Properties predicted by machine learning for materials that may not exist (not calculations).

According to ML-r²SCAN, Ra10Co7O3 (P-6m2) has a square root of the mean-square Fermi velocity of 1.91 ×10⁵ m/s. According to ML-r²SCAN, Al₂SrDySi₂ (P3̄m1, no. 164) has a square root of the mean-square Fermi velocity of 6.15 ×10⁵ m/s.